Machine-learning estimates, not calculations

monoclinic hafnium(IV) oxide, complex formed by a substitutional niobium impurity at the hafnium site and a substitutional tellurium impurity at the oxygen site / ML-HSE06 hybrid DFT / binding energy of the complex (> 0 is attractive) for Nb_Hf^+1 + Te_O^+4 → (Nb_Hf-Te_O)^+5 -0.41 eV
4H-carborundum (space group P63mc), complex formed by a substitutional phosphorus impurity at the carbon site and the lithium interstitial / ML-estimated HSE06 hybrid DFT / binding energy of the complex (> 0 is attractive) for P_C^+1 + Li_i^+1 → (P_C-Li_i)^+2 -0.28 eV
theta-aluminum(III) oxide, complex formed by a substitutional lithium impurity at the aluminum site and the hydrogen interstitial / surrogate HSE06 hybrid DFT (remark: shallow levels aren't counted) / (+1/0) defect level below the bottom of the conduction band 6 eV